ML estimates (not first-principles results):

PbTi₃O₇(101) [P2₁/m] deposited on MoO₂(001) [P4₂/mnm] by ML-r2SCAN+rVV10 (remark: this method failed a lab check) → separation work 1.57 J/m²
I4/m Ti5Te4(110) on P-3m1 BaMg2As2(0001) by ML-r2SCAN+rVV10 (remark: this method failed a lab check) → separation work 0.61 J/m²